Tl$_{2}$ThBrCl$_{5}$ (No. 4) / ML-r2SCAN+rVV10 / valence-band separation E$_{v1}$ − E$_{v2}$: 0.009 eV
GaCu$_{3}$MoO$_{6}$ (No. 11) / ML-r²SCAN / valence-band separation E$_{v1}$ − E$_{v2}$: 0.004 eV